Estimated by a model fitted to DFT

According to estimated r2SCAN+rVV10, Cmcm ZrSi₂(021) grown on Cmcm ScSi(010) has a separation work of 2.25 J m⁻².

According to estimated r2SCAN+rVV10, P63/mmc NiAs(10-10) on Pm-3m ScAl3(111) has a separation work of 1.96 J m⁻².